Approximate values from a learned model for materials that may not exist:

Q: What does ML-r2SCAN+rVV10 give for P-31c Ti6O(0001) on Fm-3m NaH(100) (remark: this method failed a lab check)?
A: The work of separation is 1.14 J/m².